Machine-learning estimates, not calculations

Task: estimate the surrogate HSE06 result for interstitially diffusing O carrying total charge -2 in GaP (F-43m) (zinc-blende).
Answer: energy barrier for diffusion (excluding formation) 1.8 eV

Q: What does ML-predicted HSE06 give for Zr atom at an interstitial site, q = +4 in YOF (R-3m) (rhombohedral)?
A: The energy barrier for diffusion (excluding formation) is 2.41 eV.

Q: What does surrogate r2SCAN give for interstitial F [+1] in tetragonal SrTiO3?
A: The hopping barrier for long-range diffusion is 1.9 eV.

Task: estimate the ML-estimated HSE06 result for interstitially diffusing As carrying total charge -1 in WSe2 (bulk 2H).
Answer: migration barrier 1.1 eV

Q: What does ML-predicted r2SCAN give for interstitially diffusing Au, q = +1 in ZnSe (zinc-blende)?
A: The rate-limiting migration barrier is 0.42 eV.

Q: What does surrogate r2SCAN give for the O_Te-V_Te pair, q = +2 in zinc-blende ZnTe?
A: The rate-limiting migration barrier is 1.56 eV.

Task: estimate the surrogate r2SCAN result for Mn on Cd moving with a neighbouring V_Cd, q = +1 in CdTe (F-43m) (zinc-blende).
Answer: kinetic barrier to long-range diffusion 1.46 eV

Task: estimate the ML-estimated HSE06 result for the +3 state of Co on interstitial sites in wurtzite ZnO.
Answer: kinetic barrier to long-range diffusion 1.1 eV

Task: estimate the ML-estimated r2SCAN result for Cl_N with a neighbouring V_N with charge -1 in BN (P63/mmc) (hexagonal).
Answer: rate-limiting migration barrier 5.82 eV

Q: What does ML-r2SCAN give for Sn in interstitial configuration in the 0 charge state in LiTaO3 (rhombohedral)?
A: The migration enthalpy is 1.06 eV.

Task: estimate the ML-predicted HSE06 result for the Al interstitial with charge +1 in ZrO2 (tetragonal).
Answer: migration barrier 1.74 eV

Q: What does ML-estimated HSE06 give for the +2 state of Ag interstitial in HfO2 (polar orthorhombic)?
A: The migration energy is 1.71 eV.

Q: What does ML-r2SCAN give for mobile interstitial B, q = 0 in SiGe, ordered as zinc blende (the real alloy is random)?
A: The migration barrier is 0.74 eV.

Q: What does ML-estimated r2SCAN give for the +3 state of Bi atom at an interstitial site in HfZrO4 (Pc) (ordered ferroelectric)?
A: The diffusion barrier is 1.98 eV.

Task: estimate the estimated r2SCAN result for Cu_Si with a neighbouring V_Si with charge +1 in SiC (4H).
Answer: migration barrier 4.29 eV

Task: estimate the ML-predicted r2SCAN result for interstitial As atoms in the +1 charge state in hafnon, HfSiO4.
Answer: kinetic barrier to long-range diffusion 0.73 eV

Q: What does ML-r2SCAN give for Ge_i in charge state +2 in In2O3 (bixbyite)?
A: The migration barrier is 1.23 eV.

Q: What does surrogate HSE06 give for interstitial In [+3] in orthorhombic Si2N2O?
A: The activation energy for migration is 0.95 eV.

Q: What does estimated r2SCAN give for As on interstitial sites carrying total charge +3 in bixbyite Sc2O3?
A: The migration barrier is 1.95 eV.

Task: estimate the ML-estimated r2SCAN result for Ca_Ir bound to a nearest-neighbour Ir vacancy in Ir (fcc).
Answer: migration barrier 2.54 eV

Q: What does surrogate DFT (r2SCAN) give for vanadium hopping between interstitial positions in zinc blende gallium arsenide (1+ charge state)?
A: The migration barrier is 0.97 eV.

Task: estimate the ML-estimated r2SCAN result for Si_i, q = +2 in β-Ga2O3.
Answer: rate-limiting migration barrier 1.01 eV

Task: estimate the surrogate r2SCAN result for interstitially diffusing Re, q = +3 in diamond.
Answer: rate-limiting migration barrier 3.04 eV

Task: estimate the ML-HSE06 result for Cl on interstitial sites in charge state +3 in MgO (Fm-3m) (rock-salt).
Answer: migration energy 1.69 eV

Task: estimate the surrogate HSE06 result for the +3 state of mobile interstitial Ru in Y3Al5O12 (garnet).
Answer: rate-limiting migration barrier 1.52 eV

Task: estimate the estimated r2SCAN result for interstitial F diffusion in WS2 (P63/mmc) (bulk 2H, charge +1).
Answer: migration barrier 1.17 eV

Q: What does ML-estimated r2SCAN give for Sr on B moving with a neighbouring V_B carrying total charge -4 in BAs (zinc-blende)?
A: The migration barrier is 3.82 eV.

Task: estimate the surrogate r2SCAN result for Sc in interstitial configuration with charge +3 in AlN (P63mc) (wurtzite).
Answer: migration barrier 1.7 eV

Task: estimate the estimated r2SCAN result for Cu on interstitial sites carrying total charge 0 in Y2O3 (bixbyite).
Answer: rate-limiting migration barrier 0.8 eV

Q: What does ML-estimated HSE06 give for interstitial Cr diffusion in LaAlO3 (R-3c) (rhombohedral, charge +2)?
A: The migration barrier is 1.65 eV.

Q: What does estimated r2SCAN give for Ru_i carrying total charge 0 in In0.5Ga0.5As, with In and Ga in alternate (001) planes (the real alloy is mostly random)?
A: The energy barrier for diffusion (excluding formation) is 0.71 eV.

Task: estimate the surrogate HSE result for vanadium hopping between interstitial positions in zinc-blende gallium antimonide (F-43m) (q = +2).
Answer: migration barrier 1.28 eV